Estimates for ideal, clean interfaces

Formula  Functional  Remark  Interface separation energy [J/m²]
Pd(111)/rock salt-type HfC(001) interface  surrogate r2SCAN+rVV10  this method has passed no lab check, and failed one on pairs that react  3.19